Surrogate-model predictions for real and hypothetical materials (not simulated directly)

a-GeO1.22N0.52/InAlAs2 by ML-r²SCAN with hybrid band edges (remark: a learned potential made the glass; this method failed a lab check) → CBO (insulator relative to the semiconductor) 0.39 eV
a-Nb0.7Hf0.3O2.35/4H-SiC by ML-r²SCAN with hybrid band edges (remark: a learned potential made the glass; this method failed a lab check) → CBO (insulator relative to the semiconductor) -0.09 eV
amorphous Zr0.5Be0.5O1.09N0.27 on InGaP2 by ML-r²SCAN with hybrid band edges (remark: a learned potential made the glass; this method failed a lab check) → CBO (insulator relative to the semiconductor) 1.46 eV
amorphous Hf0.5Sc0.5Se1.27N0.32 on GaN by ML-r²SCAN with hybrid band edges (remark: a learned potential made the glass; this method failed a lab check) → CBO (insulator relative to the semiconductor) 0.84 eV
a-Hf0.8Ge0.2O2/4H-SiC by ML-r²SCAN with hybrid band edges (remark: a learned potential made the glass; this method failed a lab check) → CBO (insulator relative to the semiconductor) 0.89 eV
a-B0.8Ho0.2O1.5/GaN by ML-r²SCAN with hybrid band edges (remark: a learned potential made the glass; this method failed a lab check; 4f levels left out) → CBO (insulator relative to the semiconductor) 3.80 eV
a-Be0.6Si0.4O1.02N0.25/GaN by ML-r²SCAN with hybrid band edges (remark: a learned potential made the glass; this method failed a lab check) → CBO (insulator relative to the semiconductor) 3.37 eV
a-MgPO3/Si by ML-r²SCAN with hybrid band edges (remark: a learned potential made the glass; this method failed a lab check) → CBO (insulator relative to the semiconductor) 3.17 eV
a-AlO0.91N0.39/GaAs by ML-r²SCAN with hybrid band edges (remark: a learned potential made the glass; this method failed a lab check) → CBO (insulator relative to the semiconductor) 1.76 eV
amorphous Ga0.8Y0.2O1.5 on monolayer MoS2 by ML-r²SCAN with hybrid band edges (remark: a learned potential made the glass; this method failed a lab check) → CBO (insulator relative to the semiconductor) 0.92 eV
a-Be2Pr2O5/single-layer MoS2 by ML-r²SCAN with hybrid band edges (remark: a learned potential made the glass; this method failed a lab check; 4f levels left out) → CBO (insulator relative to the semiconductor) 3.69 eV
amorphous B0.5Ga0.5O0.91N0.39 on monolayer MoS2 by ML-r²SCAN with hybrid band edges (remark: a learned potential made the glass; this method failed a lab check) → CBO (insulator relative to the semiconductor) 1.53 eV
a-Sr0.6P0.4O1.6/GaN by ML-r²SCAN with hybrid band edges (remark: a learned potential made the glass; this method failed a lab check) → CBO (insulator relative to the semiconductor) 2.76 eV
a-Si0.8Al0.2O1.38N0.35/GaN by ML-r²SCAN with hybrid band edges (remark: a learned potential made the glass; this method failed a lab check) → CBO (insulator relative to the semiconductor) 3.53 eV
a-Ta0.8Mg0.2O2.2/single-layer WS2 by ML-r²SCAN with hybrid band edges (remark: a learned potential made the glass; this method failed a lab check) → CBO (insulator relative to the semiconductor) 1.00 eV
a-Hf0.8Al0.2O1.9/GaAs by ML-r²SCAN with hybrid band edges (remark: a learned potential made the glass; this method failed a lab check) → CBO (insulator relative to the semiconductor) 2.18 eV
amorphous Sc0.9La0.1O1.5 on GaN by ML-r²SCAN with hybrid band edges (remark: a learned potential made the glass; this method failed a lab check) → CBO (insulator relative to the semiconductor) 1.71 eV
a-Zr0.7Ta0.3O2.15/4H-SiC by ML-r²SCAN with hybrid band edges (remark: a learned potential made the glass; this method failed a lab check) → CBO (insulator relative to the semiconductor) 0.31 eV
amorphous Ga0.6Pr0.4O0.91N0.39 on 4H-SiC by ML-r²SCAN with hybrid band edges (remark: a learned potential made the glass; this method failed a lab check; 4f levels left out) → CBO (insulator relative to the semiconductor) -0.45 eV
a-Hf0.8Sc0.2O1.9/GaAs by ML-r²SCAN with hybrid band edges (remark: a learned potential made the glass; this method failed a lab check) → CBO (insulator relative to the semiconductor) 2.09 eV
amorphous Ba0.7Hf0.3O1.3 on SiGe by ML-r²SCAN with hybrid band edges (remark: a learned potential made the glass; this method failed a lab check) → CBO (insulator relative to the semiconductor) 1.65 eV
a-P0.9Sm0.1O1.5/GaN by ML-r²SCAN with hybrid band edges (remark: a learned potential made the glass; this method failed a lab check; 4f levels left out) → CBO (insulator relative to the semiconductor) 4.60 eV
a-Si0.8Sr0.2O1.8/4H-SiC by ML-r²SCAN with hybrid band edges (remark: a learned potential made the glass; this method failed a lab check) → CBO (insulator relative to the semiconductor) 2.42 eV
a-Ca0.8Si0.2O1.2/GaN by ML-r²SCAN with hybrid band edges (remark: a learned potential made the glass; this method failed a lab check) → CBO (insulator relative to the semiconductor) 1.74 eV
a-Al0.9Ba0.1O1.45/single-layer MoS2 by ML-r²SCAN with hybrid band edges (remark: a learned potential made the glass; this method failed a lab check) → CBO (insulator relative to the semiconductor) 2.70 eV
a-Sc0.9La0.1O0.91N0.39/AlGaAs2 by ML-r²SCAN with hybrid band edges (remark: a learned potential made the glass; this method failed a lab check) → CBO (insulator relative to the semiconductor) 0.84 eV
a-Sn0.8In0.2O1.1/GaN by ML-r²SCAN with hybrid band edges (remark: a learned potential made the glass; this method failed a lab check) → CBO (insulator relative to the semiconductor) -0.87 eV
a-AlO1.29N0.14/Ge by ML-r²SCAN with hybrid band edges (remark: a learned potential made the glass; this method failed a lab check) → CBO (insulator relative to the semiconductor) 2.56 eV
a-Ho0.6Si0.4O1.7/GaN by ML-r²SCAN with hybrid band edges (remark: a learned potential made the glass; this method failed a lab check; 4f levels left out) → CBO (insulator relative to the semiconductor) 2.53 eV
amorphous GaNbO4 on InP by ML-r²SCAN with hybrid band edges (remark: a learned potential made the glass; this method failed a lab check) → CBO (insulator relative to the semiconductor) 1.62 eV
a-Lu0.8Hf0.2O1.6/4H-SiC by ML-r²SCAN with hybrid band edges (remark: a learned potential made the glass; this method failed a lab check) → CBO (insulator relative to the semiconductor) 0.19 eV
a-Ta0.7Al0.3O2.2/single-layer MoS2 by ML-r²SCAN with hybrid band edges (remark: a learned potential made the glass; this method failed a lab check) → CBO (insulator relative to the semiconductor) 1.38 eV